Machine-learning estimates, not calculations

crystal & symmetry & system & theory & remark & result \\
\hline
HfZrO4 & Pc & cadmium replacing a zirconium atom next to gallium replacing a hafnium atom, an ordered alloy & estimated HSE06 & - & energy lowering upon pairing, Cd_Zr(-2) + Ga_Hf(-1) → Cd_Zr–Ga_Hf(-3) -0.07 eV \\
beta-Ga2O3 & C2/m & complex of S substituting for O and interstitial Cu & estimated HSE06 & - & binding energy of the pair in charge state +6 -1.74 eV \\
zinc-blende GaAs & - & C on As's site next to Li on Ga's site & ML-estimated HSE06 & - & binding energy, neutral complex from neutral partners 0.26 eV \\
α-Al2O3 & - & nearest-neighbour configuration of the Te-on-O substitution and interstitial N & ML-HSE06 & - & reaction energy gain for Te_O(0) + N_i(+1) → Te_O–N_i(+1) 1.1 eV \\
SiGe, ordered as zinc blende (the real alloy is random) & - & single Ca atom replacing Ge with Be at an interstitial site as its nearest neighbour & surrogate HSE06 & shallow levels aren't counted & 0/-2 transition level relative to the CBM (downward) 0.03 eV \\
C-type Y2O3 & - & extra H atom between lattice sites in the first coordination shell of Sc substituting for Y & ML-HSE06 & - & binding energy of the +1 complex 0.21 eV \\
monoclinic ZrO2 & P21/c & Al on the Zr site next to Ni substituting for Zr & ML-estimated HSE06 & shallow levels aren't counted & transition level above valence band (+1/0) 0.66 eV \\
GaN & - & Fe_Ga–V_Ga complex, q = -2, wurtzite & surrogate HSE06 & - & hopping barrier for long-range diffusion 2.27 eV \\
cuprite Cu2O & - & Si_int carrying total charge 0 & estimated r2SCAN & - & diffusion barrier 0.66 eV \\
diamond cubic Si & Fd-3m & complex of an extra Cl atom between lattice sites and Zn substituting for Si at nearest-neighbour separation & ML-HSE06 & shallow levels aren't counted & +1/0 level relative to the VBM 0.2 eV \\
wurtzite ZnO & - & complex of Zr occupying one Zn site and substitutional Zr on the Zn site at nearest-neighbour separation & ML-estimated HSE06 & - & binding energy evaluated at mid-gap -1.62 eV \\
Ti & - & vacancy-mediated C_Ti (V_Ti partner), hcp & ML-r2SCAN & - & energy barrier for diffusion (excluding formation) 1.42 eV \\
bixbyite In2O3 & - & interstitial Li directly beside an interstitial H atom & ML-estimated HSE06 & - & binding energy for E_F pinned at the host's own trapped hole's level -0.22 eV \\
bulk 2H-MoS2 & - & Ti atom occupying a Mo site next to an extra, interstitial K atom & ML-predicted HSE06 & - & binding energy with pair and constituents neutral 1.81 eV \\
2H-WS2 & - & substitutional Hf on the W sublattice paired with interstitial N & surrogate HSE06 & - & binding energy for all-neutral constituents 1.53 eV \\
4H-SiC & - & As_Si substitution paired with Au in place of one Si atom & ML-predicted HSE06 & - & binding energy (positive if they attract) (Fermi level at the valence band's top) -0.01 eV \\
β-Si3N4 & P63/m & Ge-on-Si substitution directly beside Zn substituting for Si & estimated HSE06 & - & pair binding energy at total charge -4 -1.45 eV \\
Ge & Fd-3m & Sb interstitial with charge +1, diamond-cubic & ML-HSE06 & - & migration barrier 0.78 eV \\
hexagonal La2O3 & P-3m1 & nearest-neighbor pair of a Ti_La substitution and F in place of one O atom & surrogate HSE06 & - & binding energy, neutral complex from neutral partners 0.95 eV \\
monoclinic HfO2 & P21/c & Zr_Hf-Co_i pair & estimated HSE06 & - & binding energy (positive if they attract) (Fermi level at mid-gap) 0.03 eV \\
AlAs & F-43m & La_Al with a neighbouring V_Al [-3], zinc-blende & ML-estimated r2SCAN & - & migration enthalpy 2.32 eV \\
wurtzite AlN & P63mc & Be on the Al sublattice as a nearest neighbour of a single Sc atom replacing Al & ML-predicted HSE06 & - & energy released by the reaction Be_Al(0) + Sc_Al(0) → Be_Al–Sc_Al(0) 0.12 eV \\
zinc-blende ZnSe & F-43m & substitutional Mg on the Zn site with a single Si atom replacing Zn as its nearest neighbour & ML-HSE06 & - & association energy for Mg_Zn(0) + Si_Zn(+2) → Mg_Zn–Si_Zn(+2) 0.11 eV \\
zinc-blende InP & F-43m & N in place of one P atom paired with a V_P vacancy & ML-estimated HSE06 & shallow levels aren't counted & distance of the +1/-1 level below the conduction band 0.28 eV \\
α-quartz SiO2 & - & O vacancy next to an extra, interstitial F atom & ML-HSE06 & - & energy lowering upon pairing, v_O(0) + F_i(-1) → v_O–F_i(-1) 0.49 eV \\
cassiterite (SnO2) & - & first-neighbour pair formed by substitutional C on the O site and the Mg_Sn substitutional defect & estimated HSE06 & - & binding energy (positive if they attract) (C_O(+6) + Mg_Sn(-2) → C_O–Mg_Sn(+4)) 5.44 eV \\
alpha-SnO & P4/nmm & nearest-neighbour pair of substitutional Sc on the Sn site and one Be atom in place of a host Sn atom & ML-predicted HSE06 & - & complex binding energy for total charge +1 0.28 eV \\
diamond (C) & - & sodium in an interstitial position paired with substitutional vanadium & ML-estimated HSE06 & - & association energy for neutral pair from neutral constituents (energy cost of separating the pair) 3.33 eV \\
cubic Sc2O3 & Ia-3 & substitutional Ge on the Sc sublattice paired with Zn at a Sc site & ML-HSE06 & shallow levels aren't counted & transition level above valence band (-2/-4) 5.67 eV \\
orthorhombic Si2N2O & - & 1NN complex of the Cl_N substitutional defect with substitutional Cl on the O site & estimated HSE06 & - & energy released by the reaction Cl_N(0) + Cl_O(+1) → Cl_N–Cl_O(+1) 0.6 eV \\
rock-salt MgO & - & +2 state of the Te_O–V_O complex & ML-HSE06 & - & kinetic barrier to long-range diffusion 3.4 eV \\